Estimates, from a fitted model

# ML-estimated band gap [electron volts]; ML-estimated formation enthalpy [eV/atom]
In₁.₆Al₂.₄Se₃ 1.8 -0.73
Mo₀.₆₃W₀.₃₇S₂ 2.0 -0.95
Cd₀.₁Ga₀.₈Sb₀.₉Te₀.₂ 0.69 -0.23
Cu₁.₉Bi₀.₁O 2.2 -0.59
Ti₀.₈₉W₀.₁₁O₂ 3.0 -3.13
Rb₂NiTe₂ 1.2 -0.77
La₂MnS₄ 2.1 -2.08
Fe₁.₇₆Ti₁.₂₄O₄ [Fd3̄m] 1.2 -2.37
InSnPSe 0.65 -0.39
CuBr₄H₆S₅ 1.9 -0.28
LiCu₃Ge₂O₅ 2.6 -1.38
Cs2Se2 2.0 -1.15
Zr₀.₂₃Ti₀.₇₇PbO₃ 3.8 -2.56
AgMg0.2Hg1.8InTe4 0.42 -0.28
Li2CdGe0.9Si0.1S4 3.2 -1.01
Ba₃PrScS₆ [R3̄c] 2.5 -2.37
Cu₂ZnSn₀.₃Ge₀.₇Se₄ 1.2 -0.46
Ge₃Na₂Se₈Zn 2.4 -0.64
Ba₄SeF₆ 4.8 -3.81
Li₀.₁₄Na₀.₈₆Nb₃Bi₄O₁₂ 3.1 -2.09
Sr₀.₁Ba₁.₉NdNbO₆ 3.9 -3.34
Mg₀.₉₁Mn₀.₀₉ZrN₂ 2.2 -1.62
BaFe₄Ag₃O₁₂ 0.21 -1.29
Tb4TiS4O4 1.0 -3.03